Surrogate-model predictions

## Au(001) on RuO2(100) (rutile structure)
surrogate r²SCAN+rVV10 results
remark: this method has passed no lab check, and failed one on pairs that react
work of separation: 1.01 J/m²